Estimates for ideal, clean interfaces

- P63/mmc Be(0001) on I4/mcm CsN3(100): surrogate r2SCAN+rVV10 (remark: this method failed a lab check: work of separation) work of separation 0.62 J/m²